ML-r²SCAN+rVV10 predicts that As1 Ni1 Se1 (P2₁/c, monoclinic) has a heat of formation of -0.29 eV per atom.
ML-r²SCAN+rVV10 with HSE06 band edges predicts that P63/mmc MoS2(0001) on F-43m AlAs(111)A has a valence band offset Ev(MoS₂) − Ev(AlAs) of -0.56 eV.
ML-r²SCAN+rVV10 gives amorphous Sb5Se47Ta48 (remark: a learned potential made the glass) an energy of formation from the elements of -0.59 eV per atom.
ML-r²SCAN+rVV10 predicts that Cs3VTe4 (P312) (at 300 K) has an isotopically pure lattice thermal conductivity of 0.253 W/(m K).
ML-r²SCAN+rVV10 predicts that melt-quenched amorphous (Al₂O₃)₀.₆₂(Ga₂O₃)₀.₂₃₁(SiO₂)₀.₁₄₈ (remark: a learned potential made the glass) has an energy of formation from the elements of -2.87 eV per atom.
ML-r²SCAN+U predicts that Li3 Mn1 O6 Te1 (C2, monoclinic) has a mh* of 8.6 m_e.
ML-vdW-DF-cx gives Sc4InSb2Se8 (Pnma) a heat of formation of -1.21 eV per atom.
ML-r²SCAN+rVV10 predicts that Mo5 Ni1 P2 (Im3̄m, cubic) has an estimated band gap Eg of 0.00 eV.
ML-r²SCAN+rVV10 predicts that amorphous Fe50Sr50 oxide (remark: a learned potential made the glass) has an E of 62 GPa.
ML-r²SCAN+D3 predicts that melt-quenched amorphous Ga₂₂Si₁₆Te₃₀Se₃₂ (remark: a learned potential made the glass) has a form. energy of -0.30 eV per atom.
ML-r2SCAN gives RuIr/HfO₂ (remark: a learned potential made the glass) a W_sep (unrelaxed) of 2.10 J/m2.
ML-r²SCAN+rVV10 predicts that melt-quenched amorphous (ZrO₂)₀.₇₄₂(Nb₂O₅)₀.₂₅₈ (remark: a learned potential made the glass) has a density of 5.13 g/cm³.
ML-r2SCAN predicts that Sr2Cu2TeSF2 (P4mm) has a mh* of 0.83 m_e.
ML-HSE06 + spin-orbit coupling predicts that the InGaAs (56.25% In)/GaAsSb (93.75% Sb) heterojunction grown on GaAs₀.₆₈₇₅Sb₀.₃₁₂₅(001) (remark: this method failed a lab check) has a valence band offset Ev(In₀.₅₆₂₅Ga₀.₄₃₇₅As) − Ev(GaAs₀.₀₆₂₅Sb₀.₉₃₇₅) of -0.81 eV.
ML-r2SCAN predicts that Cr4 Si3 Y2 Zn1 (P4̄m2, tetragonal) has a heat of formation of -0.43 eV per atom.
ML-r2SCAN gives Mg3 Zn1 Zr1 (P2₁/m, monoclinic) a heat of formation of -0.05 eV per atom.